Surrogate-model predictions

Compound  Method  Remark  Work of separation [J/m²]
Ca(001) on B-ended MoB2(0001) (rhombohedral MoB2 structure)  surrogate r2SCAN+rVV10  this method has passed no lab check, and failed one on pairs that react  2.96